Crystal; Space group; Theory; Predicted derivative of the smallest direct gap with respect to ln V [eV]
CdSc2O4; #12; ML-r2SCAN meta-GGA; -3.4